# Neural-network predictions for known or invented materials (not first-principles results)

With ML-r2SCAN with hybrid band edges, we obtain for a film of a-Sc0.8In0.2O1.5 on 3C-SiC (remark: a learned potential made the glass; this method failed a lab check) a conduction band discontinuity (insulator relative to the semiconductor) of 1.72 eV.